ML-r2SCAN+rVV10 with HSE06 band edges gives a PdSb2(100) contact on GaBO3(10-11) (remark: this method failed a lab check) a Schottky barrier height for electrons of 2.4 eV.

ML-r2SCAN+rVV10 with HSE06 band edges predicts that a Tm(0001) contact on ZnSnO3(11-20) (remark: this method failed a lab check; 4f levels left out) has a Schottky barrier height for electrons of -0.4 eV.

ML-r2SCAN+rVV10 with HSE06 band edges predicts that an YCu5(10-10) contact on Ba3Nb2O8(0001) (remark: this method failed a lab check) has a Schottky barrier height for electrons of 0.8 eV.

ML-r2SCAN+rVV10 with HSE06 band edges predicts that a CuTe(001) contact on Ge(111) (remark: this method failed a lab check) has a Schottky barrier height for electrons of 0.6 eV.

ML-r2SCAN+rVV10 with HSE06 band edges gives a Pd7Se4(010) contact on InGaP2(001) [zincblende (100)] (remark: this method failed a lab check) a Schottky barrier height for electrons of 1.1 eV.

ML-r2SCAN+rVV10 with HSE06 band edges predicts that a MnPt(110) contact on BAsO4(100) (remark: this method failed a lab check) has a Schottky barrier height for electrons of 1.9 eV.

ML-r2SCAN+rVV10 with HSE06 band edges predicts that a hexagonal La(0001) contact on AlInP2(100) [zincblende (110)] (remark: this method failed a lab check) has a Schottky barrier height for electrons of 0.9 eV.

ML-r2SCAN+rVV10 with HSE06 band edges predicts that P4/mmm FePt(001) on Pnma LaAsTe(001) (remark: this method failed a lab check) has a Schottky barrier height for electrons of 0.0 eV.

ML-r2SCAN+rVV10 with HSE06 band edges predicts that a TaRu(101) contact on CuAlSe2(101), fit 3 (remark: this method failed a lab check) has a Schottky barrier height for electrons of 1.1 eV.

ML-r2SCAN+rVV10 with HSE06 band edges predicts that P-62m Pd2Si(0001) on P-3m1 La2O2Se(0001) (remark: this method failed a lab check) has a Schottky barrier height for electrons of 1.5 eV.

ML-r2SCAN+rVV10 with HSE06 band edges gives a LaCu2(10-11) contact on CaO(100) (remark: this method failed a lab check) a Schottky barrier height for electrons of 1.5 eV.

ML-r2SCAN+rVV10 with HSE06 band edges gives a NdSb(100) contact on AlGaN2(010) [wurtzite (10-10)] (remark: this method failed a lab check; 4f levels left out) a Schottky barrier height for electrons of 1.9 eV.

ML-r2SCAN+rVV10 with HSE06 band edges predicts that a NbPd3(001) contact on ZnSe(110) (remark: this method failed a lab check) has a Schottky barrier height for electrons of 0.6 eV.

ML-r2SCAN+rVV10 with HSE06 band edges predicts that P6/mmm ZrB2(10-11) on R-3 NaBiO3(0001) (remark: this method failed a lab check) has a Schottky barrier height for electrons of -0.7 eV.

ML-r2SCAN+rVV10 with HSE06 band edges gives a NbGa3(001) contact on Te2SO7(110) (remark: this method failed a lab check) a Schottky barrier height for electrons of 2.2 eV.

ML-r2SCAN+rVV10 with HSE06 band edges gives P-62m Pt2Ge(10-10) on R-3c InF3(01-12) (remark: this method failed a lab check) a Schottky barrier height for electrons of 1.4 eV.